Machine-learning estimates for known or invented materials.

ML-r2SCAN+rVV10 run on AgCa2Ba3P7 (Pbcm, no. 57) finished: conduction-band effective mass = 0.73 m0
ML-HSE06 on a learned potential's paths run on GaInSb2 (P-4m2, no. 115), gallium vacancy hopping, ion charge: 3, path: the easiest finished: E_mig = 1.69 eV
ML-r2SCAN with HSE06 band edges run on titanium dioxide (TiO2) (P4_2/mnm, no. 136), vanadium substitutional on titanium (remark: further charges may be stable) finished: (+/0) CTL above the VBM = 1.79 eV
ML-r²SCAN run on RbCsCl2 (R-3m, no. 166), (10-11) slab finished: valence band maximum below the vacuum level = 5.85 eV
ML-r2SCAN with HSE06's shift run on a-Ta2O5-TiO2-Bi2O3 (42.5 mol% TiO2 and 7.9 mol% Bi2O3, balance Ta2O5) (remark: a learned potential made the glass; this method failed a lab check) finished: predicted E_Tauc = 4.26 eV
ML-r2SCAN+rVV10 run on amorphous In6Te94 (remark: a learned potential made the glass) finished: per-atom formation energy = 0.07 eV per atom
ML-r2SCAN+rVV10 with HSE06 band edges run on gallium germanium telluride (GaGeTe) (R-3m, no. 166), fluorine substitutional on tellurium, in the growth environment that most promotes this defect (remark: further charges may be stable) finished: formation energy (EF = Eg/2) = 1.50 eV
ML-r²SCAN run on TiHf5Ba2Ra4O18 (P-3m1, no. 164) finished: static dielectric constant κ = 60.2